{"compound": "AcIr3Si2", "space_group": "P6/mmm", "system": "(10-11) surface", "method": "ML-r2SCAN meta-GGA", "surface energy per unit area [J/m²]": 1.7}